In$_{2}$Be$_{3}$Gd$_{4}$O$_{12}$ (No. 119) by ML-r2SCAN → formation energy -3.02 eV/atom
BaS2 (C2/c), interstitial H by ML-r2SCAN+rVV10 with HSE06 band edges (remark: further charges may be stable) → transition level above valence band (+1/0) 1.44 eV
PbZrO$_{3}$–LaY$_{0.25}$Sc$_{0.75}$O$_{3}$ heterointerface grown on SrZr$_{0.25}$Ti$_{0.75}$O$_{3}$(001) by an ML model of a dielectric-dependent hybrid+SOC (remark: this method failed a lab check) → electron barrier from the first layer into the second 2.27 eV
InPd$_{5}$Ce$_{3}$ (No. 13) by ML-r2SCAN → estimated band gap 0.00 eV
InZn$_{2}$N (No. 156) by ML-r2SCAN, quasi-harmonic to first order → mean linear thermal expansion at 300 K by r2SCAN 17.0 10⁻⁶/K
WTiNaRb$_{4}$O$_{3}$F$_{9}$ (No. 6) by ML-r2SCAN → mean lattice thermal conductivity with one isotope of each element at 300 K by the Boltzmann equation in r2SCAN 0.69 W/(m K)
VAlDy$_{2}$O$_{6}$ (No. 14), at 300 K by ML-r2SCAN+U → isotopically pure lattice thermal conductivity 7.4 W/(m K)
AgSiSb2 (P-3m1) by ML-r2SCAN → estimated band gap 0.00 eV
copper zirconate (No. 62), O vacancy hopping, ion charge: -2, path: the easiest by ML-HSE06 on a learned potential's paths → migration barrier 0.60 eV
K$_{4}$BeH$_{11}$OsAu (No. 5) by ML-r2SCAN (remark: without LO-TO splitting) → highest zone-center phonon frequency 2329 cm-1
Ca$_{3}$AlO$_{3}$As (No. 194), at 300 K by ML-r2SCAN → isotopically pure lattice thermal conductivity 3.7 W/(m K)
Cu$_{2}$LuGdK$_{2}$O$_{6}$ (No. 1) by ML-r2SCAN+U → mean electron effective mass 1.36 m_e
PdCa$_{4}$Ge (No. 15) by ML-r2SCAN → shear modulus 15.0 GPa
Ba$_{14}$Ra$_{14}$SiBi$_{16}$S$_{12}$ (No. 33) by ML-r2SCAN+rVV10 → formation energy -1.57 eV/atom
Ga$_{2}$ZnGeN$_{4}$ (No. 31) by ML-HSE06 with spin-orbit coupling where it matters, averaged at 300 K, over all directions → mean hole mass in HSE06 1.21 mₑ
La4InCu (F-43m) by ML-r2SCAN → shear modulus 15.5 GPa
Na(110)/KCl(001) by ML-r2SCAN+rVV10 (remark: this method failed a lab check) → work of separation 0.19 J/m²
amorphous Ta$_{0.58}$Al$_{0.22}$Nb$_{0.2}$O$_{2.28}$ by ML-r2SCAN (remark: a learned potential made the glass) → static dielectric constant 15.8
amorphous Ga53Ti47 oxide by ML-r2SCAN with HSE06's shift (remark: a learned potential made the glass; this method failed a lab check) → estimated Tauc gap 4.24 eV
WZn$_{4}$O$_{7}$ (No. 186), temperature: 300 by ML-r2SCAN → mean lattice thermal conductivity with one isotope of each element at 300 K by the Boltzmann equation in r2SCAN 5.2 W/(m K)
Au2TiAl (C2/m) by ML-r2SCAN, from the Fermi surface → mean plasma frequency 3.46 eV
NiSb$_{2}$/Ge(110) metal-semiconductor junction by ML-r2SCAN with HSE06 band edges (remark: this method failed a lab check) → electron barrier 0.65 eV
amorphous SiO$_{2}$/HfO$_{2}$ stack with an oxide layer whose cations are 50% tin and 50% niobium at a combined areal density of 10.9×10¹⁴ cm⁻² by ML-r2SCAN (remark: a learned potential made the glass; this method failed a lab check; the HfO2 is largely crystalline) → threshold shift -0.166 V
Y(0001) on TiSi(001) (FeB structure) by ML-r2SCAN+rVV10 (remark: this method failed a lab check) → work of separation 2.76 J/m²
PbSn3I8 (C2) by ML-r2SCAN+rVV10 → estimated band gap 2.15 eV
strontium nitride fluoride (No. 160) by ML-r2SCANh → estimated band gap 2.42 eV
Al$_{3}$LiSiSb$_{2}$(311) slab (No. 60) by ML-r2SCAN → ionization energy 4.51 eV
PaAlO$_{4}$ (No. 88) by ML-r2SCAN → static dielectric constant 25.1
bilayer TaF4 by ML-r2SCAN+rVV10 (remark: this method failed a lab check) → work of separation 0.444 J/m²
Sr$_{2}$Y$_{7}$P$_{9}$Pt (No. 187) by ML-r2SCAN → bulk modulus 82 GPa
Ti$_{3}$C$_{2}$Cl$_{2}$ contact to ML WS$_{2}$ by ML-r2SCAN+rVV10 → unrelaxed work of separation 0.29 J/m²
Sn$_{2}$PtMn$_{2}$ (No. 166) by ML-r2SCAN → plasma frequency 4.57 eV